Estimated by a model fitted to DFT

We ran estimated r2SCAN+rVV10 on a film of Pmmn RuB2(100) on F-43m InP(111)A (remark: this method failed a lab check: work of separation) and found that its separation work is 1.79 J m⁻².

When a film of Fm-3m Rb2SnCl6(110) on Fd-3m Ge(110) is calculated with estimated r2SCAN+rVV10, the separation work is 0.77 J m⁻².

We ran estimated r2SCAN+rVV10 on a film of Fm-3m Li3Sb(111) on P63/mmc BaAgP(11-20) and found that its separation work is 0.93 J m⁻².

When a film of Fm-3m Ir2P(100) on Pnma CuSbS2(001) is calculated with estimated r2SCAN+rVV10 (remark: this method failed a lab check: work of separation), the separation work is 2.75 J m⁻².